Learned estimates of DFT results for known or invented materials.

Within ML-HSE06 on a learned potential's paths, Co vacancy migration in tetragonal InCoS2 [P-4m2, tetragonal] (ion charge: 1, path: the easiest) is found to have a migration barrier of 1.32 eV.

YCu2B2 [I4/mmm] was studied in ML-DFT (r2SCAN), where its phonon-limited resistivity at 300 K equals 11.9 μΩ cm.

monoclinic SrGa2O4 (strontium gallate) [P2_1/c, monoclinic] was studied in ML-hybrid DFT (HSE06), where its predicted band gap equals 4.77 eV.

trigonal CdPb3I8 [P3m1, trigonal] was studied in ML-r2SCAN+rVV10, where its predicted band gap equals 2.41 eV.

BaCu4Te2 [Cmmm] was studied in ML-DFT (r2SCAN), where its predicted band gap equals 0.00 eV.

Within ML-DFT (r2SCAN), Fe63Co23B14 glass (remark: a learned potential made the glass; the modulus is about 15% above a fully relaxed glass's) is found to have a Young's modulus of 165 GPa.

A dilute Ga solute in Ge [I41/amd] was studied in ML-DFT (r2SCAN), where its heat of solution from its element equals 0.08 eV.

a Zr3Ni electrode on HfO2 was studied in ML-DFT (r2SCAN) (remark: a learned potential made the glass), where its unrelaxed work of separation equals 3.54 J/m².

Within ML-r2SCAN+U+rVV10, the (001) surface of Rh2Cr3O12 [P21/c] is found to have an ionization energy of 7.59 eV.

the NbSn2/diamond(100) interface was studied in ML-r2SCAN with HSE06 band edges (remark: this method failed a lab check), where its electron barrier equals 4.13 eV.

Within ML-r2SCAN+rVV10 with HSE06 band edges, LaInO3(001) with a Pt(001) overlayer is found to have an electron barrier of 2.11 eV.

Within ML-r2SCAN+D4, rhombohedral ZrCl (zirconium(I) chloride) [R-3m, rhombohedral] is found to have a predicted band gap of 0.00 eV.